ML estimates for materials that may not exist (not first-principles results):

| crystal | symmetry | theory | estimated energy gap [eV] |
|---|---|---|---|
| ordered K0.75Li0.25VS2 | Immm | ML-DFT-HSE06 | 1.49 |
| Ba6Ni3Ru2Rh3O22 | Imm2 | ML-DFT-HSE06 | 0.47 |
| C12H10Cl2N4Zn | C2/c | ML-DFT-HSE06 | 4.08 |
| C21H21ClSn | R3 | ML-DFT-HSE06 | 4.72 |
| K2ZnBe2F8 | I-42m | ML-DFT-HSE06 | 8.35 |
| SrZnPH | P4/nmm | ML-DFT-HSE06 | 1.50 |
| Cd3Te2Se | C2 | ML-DFT-HSE06 | 1.49 |
| Li2NiN6H3 | P-3c1 | ML-DFT-HSE06 | 1.83 |
| Ra8PBr4N3 | Pn-3 | ML-DFT-HSE06 | 1.43 |
| CaCo(SiO3)2 | R-3 | ML-DFT-HSE06 | 4.73 |
| BaGaPo2 | R-3m | ML-DFT-HSE06 | 0.00 |
| Mg2Pt5Si | Pbam | ML-DFT-HSE06 | 0.00 |
| C6H20SbCoO | P-1 | ML-DFT-HSE06 | 3.98 |
| NaY2RuAgH12 | R3m | ML-DFT-HSE06 | 2.55 |
| SrSc4S6 | Cmcm | ML-DFT-HSE06 | 0.00 |
| Fr2NaAlF6 | Fm-3m | ML-GW (G0W0 from HSE06) | 10.90 |